Machine-learning estimates for real and hypothetical materials (not simulated directly).

At the ML-r2SCAN meta-GGA level, non-crystalline AlMgON (37.6 at.% Al, 7.2 at.% Mg, 38.7 at.% O and 16.6 at.% N) (remark: a learned potential made the glass) shows a static dielectric constant of 9.

According to ML-r2SCAN meta-GGA, non-crystalline Sn-Zr-O (cation ratio Sn:Zr = 97:3) (remark: a learned potential made the glass) has a static dielectric constant of 15.